Estimates, from a fitted model

UWO5 possesses an ML-estimated energy of formation of -2.89 eV/at..